Estimated by a model fitted to DFT

ML-predicted r2SCAN+rVV10 run on hexagonal Nb2GaC(0001) grown on cubic TiIr3(110) finished: ideal work of separation (W_sep) = 6.2 J/m^2
ML-predicted r2SCAN+rVV10 run on rhombohedral Y2C(0001) grown on hexagonal ScB2(0001) finished: ideal work of separation (W_sep) = 4.6 J/m^2
ML-predicted r2SCAN+rVV10 run on hexagonal Be(0001) grown on cubic Au(100) finished: ideal work of separation (W_sep) = 3 J/m^2
ML-predicted r2SCAN+rVV10 run on hexagonal MoC(11-20) grown on rhombohedral PtCoO2(0001) finished: ideal work of separation (W_sep) = 6.2 J/m^2
ML-predicted r2SCAN+rVV10 run on Pt(111)/YAlO3(100) interface (remark: this method failed a lab check: a work of adhesion's change between two substrates) finished: separation work = 1.4 J/m^2
ML-predicted r2SCAN+rVV10 run on CuZn(110)/TiO2-terminated SrTiO3(001) interface (remark: this method failed a lab check: a work of adhesion's change between two substrates) finished: separation work = 0.9 J/m^2
ML-predicted r2SCAN+rVV10 run on P4/mmm NbIr(101) on P6/mmm BaAg5(11-21) finished: ideal work of separation (W_sep) = 2.3 J/m^2
ML-predicted r2SCAN+rVV10 run on tetragonal NbGa3(101) grown on trigonal Sb2Te(0001) finished: ideal work of separation (W_sep) = 1.1 J/m^2
ML-predicted r2SCAN+rVV10 run on Fm-3m SrO(100) on Fm-3m KCl(100) finished: ideal work of separation (W_sep) = 0.3 J/m^2
ML-predicted r2SCAN+rVV10 run on cubic YZn(110) grown on monoclinic Nb2Se3(10-1) finished: ideal work of separation (W_sep) = 1.9 J/m^2
ML-predicted r2SCAN+rVV10 run on cubic Li(110) grown on cubic FeNi3(110) finished: ideal work of separation (W_sep) = 2.5 J/m^2
ML-predicted r2SCAN+rVV10 run on Pnma ThS2(011) on P41212 TeO2(100) finished: ideal work of separation (W_sep) = 1.1 J/m^2